crystal & symmetry & case & theory & remark & result \\
\hline
V4MnS8 & F-43m & - & ML-r2SCAN and r2SCAN+rVV10 & - & electronic polarisability 44.4 Å³ per formula unit \\
arsenopyrite-type FeSbS & - & F_S defect, in the growth environment that most promotes this defect & ML-r2SCAN with HSE06 band edges & further charges may be stable & defect formation energy ΔH_D,q (q = 0, E_F = E_V) 2.13 eV \\
Pt5Pd5Ta2 & C2/m & - & ML-r²SCAN & - & interconnect figure of merit ρλ 21.5 ×10⁻¹⁶ Ω m² \\
Fe3Hf3Li3Sr6O19 & Fm-3m & - & ML-r²SCAN & - & lowest plasmon excitation energy 0.8 eV \\